Estimates for ideal, clean interfaces

ML-estimated r²SCAN+rVV10 gives CuGaSe2(101) (I-42d) with a Mg(0001) (P63/mmc) overlayer (remark: this method failed a lab check: work of separation) a W_sep of 0.94 J/m2.
ML-estimated r²SCAN+rVV10 predicts that BeSiN2(100) (Pna21) with a KCuO2(010) (Cmcm) overlayer has a W_sep of 0.49 J/m2.
ML-estimated r²SCAN+rVV10 predicts that TiN(100) (Fm-3m) with a PaIr3(100) (Pm-3m) overlayer has a W_sep of 2.81 J/m2.
ML-estimated r²SCAN+rVV10 predicts that Im-3m W(100) on P41212 Ti5Si4(001) has a W_sep of 4.84 J/m2.
ML-estimated r²SCAN+rVV10 gives PbS(100) (Fm-3m) with a ZrOS(100) (P213) overlayer a W_sep of 1.16 J/m2.
ML-estimated r²SCAN+rVV10 gives ZnSnF6(01-12) (R-3) with a CaF2(110) (Fm-3m) overlayer a W_sep of 0.39 J/m2.
ML-estimated r²SCAN+rVV10 predicts that TaB2(0001) (P6/mmm) with a Pd2B(110) (Pnnm) overlayer has a W_sep of 3.83 J/m2.
ML-estimated r²SCAN+rVV10 predicts that GaAs(110) (F-43m) with a Mo(111) (Im-3m) overlayer (remark: this method failed a lab check: work of separation) has a W_sep of 2.85 J/m2.
ML-estimated r²SCAN+rVV10 gives Zn2PN3(100) (Cmc21) with a V3B2(100) (P4/mbm) overlayer (remark: this method failed a lab check: work of separation) a W_sep of 2.83 J/m2.
ML-estimated r²SCAN+rVV10 predicts that NiF2(101) (P42/mnm) with a Pd4S(110) (P-421c) overlayer (remark: this method failed a lab check: work of separation) has a W_sep of 1.04 J/m2.
ML-estimated r²SCAN+rVV10 predicts that ZnS(110) (F-43m) with a Na(110) (Im-3m) overlayer (remark: this method failed a lab check: work of separation) has a W_sep of 0.54 J/m2.
ML-estimated r²SCAN+rVV10 gives CuAl2(211) (I4/mcm) with a FePt(001) (P4/mmm) overlayer a W_sep of 4.53 J/m2.
ML-estimated r²SCAN+rVV10 gives BaZnO2(01-12) (P3121) with a PrMg(100) (Pm-3m) overlayer (remark: this method failed a lab check: work of separation) a W_sep of 1.86 J/m2.
ML-estimated r²SCAN+rVV10 gives PrHg(111) (Pm-3m) with a TaIr3(100) (Pm-3m) overlayer a W_sep of 3.76 J/m2.
ML-estimated r²SCAN+rVV10 predicts that HfN(100) (Fm-3m) with a Cu3Au(110) (Pm-3m) overlayer has a W_sep of 2.35 J/m2.
ML-estimated r²SCAN+rVV10 gives La(100) (Fm-3m) with a TaNi2(110) (I4/mmm) overlayer a W_sep of 3.08 J/m2.